Output of a DFT surrogate:

When Y10Rh3Zr3 intermetallic (No. 58) is calculated with ML-DFT-r2SCAN, the ωp is 1.43 eV.
When neodymium vacancy (V_Nd) diffusion in neodymium copper ruthenium oxide Nd2CuRuO6 (No. 14) (ion charge: 3, path: the easiest) is calculated with ML-r²SCAN+U on a learned potential's paths, the migration energy is 2.51 eV.
We ran ML-DFT-r2SCAN on Sr6P6RhN3O18 (No. 44) and found that its effective mass (holes) is 8.0 mₑ.
We ran ML-r²SCAN with hybrid band edges on an amorphous NdLaO3 gate dielectric on GaN (remark: a learned potential made the glass; this method failed a lab check; 4f levels left out) and found that its electron injection barrier is 1.52 eV.
We ran ML-r²SCAN+rVV10 on the palladium ytterbium telluride PdYb6Te2 (No. 225) and found that its heat of formation is -1.01 eV atom⁻¹.
We ran ML-r²SCAN+rVV10 with HSE06 band edges on a LuTaO4(010) [P2/c]/NdNbO4(22-1) [C2/c] stack (remark: 4f levels left out) and found that its valence band offset Ev(LuTaO4) − Ev(NdNbO4) is -0.56 eV.
When the point defect C_S in strontium palladium sulfide SrPd2S3 (No. 92) (in the growth that favours it most) is calculated with ML-r²SCAN with HSE06 band edges (remark: further charges may be stable), the formation energy with the Fermi level at midgap is 4.01 eV.
When a-Si-Sc-O (cation ratio Si:Sc = 90:10) is calculated with ML-DFT-r2SCAN (remark: a learned potential made the glass), the formation energy per atom (ΔEf) is -2.97 eV atom⁻¹.